Sr₂AlGeP (P2₁/m), Ge_{Al} center, in the growth that favours it most; ML-r²SCAN+rVV10 with HSE06 band edges (remark: further charges may be stable); formation energy with Fermi level in mid gap 0.70 eV
Mg₄Be₃ (I4/mmm), (001) face; ML-RPBE; adsorption energy of O by RPBE -1.72 eV
KSbTeSe (P2₁/m), (001) face; ML-r²SCAN+rVV10; ionization energy 4.80 eV
LaAlO₃(10−14)/Tl(0001) interface; ML-r²SCAN+rVV10 with HSE06 band edges; electron barrier 1.26 eV
Tl2VPO6 (P21); ML-r²SCANh; predicted band gap 3.83 eV
In₄As₃P (Pmm2), O_{P} center; ML-r²SCAN+rVV10 with HSE06 band edges (remark: further charges may be stable); transition level above valence band (+1/0) 0.63 eV
Ba₂InWO₆ (C2); ML-HSE06; electronic permittivity 4.58
Lu6SeO12 (R-3); ML-r²SCANh; electronic permittivity 3.95
In(IO₃)₃ (R-3); ML-r2SCAN; predicted band gap 3.88 eV
KTaO3/Ba0.5Pb0.5TiO3 on BaTi0.5Ge0.5O3(001); an ML model of a dielectric-dependent hybrid + SOC (remark: this method failed a lab check); electron barrier from the first layer into the second -0.21 eV
MgTiNi₂Bi₂ (R3m); ML-r2SCAN; hole mass 0.61 m_e
Li₂ZnNb₄O₁₂ (P1), Nb–Li antisite pair, charge: 0; ML-r2SCAN; energy to exchange two nearby atoms 1.62 eV
NiSi(001) deposited on hexagonal CdS(11-20); ML-r²SCAN+rVV10 (remark: this method failed a lab check); work of separation 1.14 J/m²
Ca₂NF (Fd-3m), Li_{Ca} center; ML-r²SCAN with HSE06 band edges (remark: further charges may be stable); transition level above valence band (0/-1) 0.85 eV
KHTaF₇ (P-1); ML-r2SCAN; static dielectric constant 5.72
La₆Ga₁₁TaO₂₈ (C2), (210) face, from the bulk band edges; ML-r²SCAN+rVV10; ionization energy 6.88 eV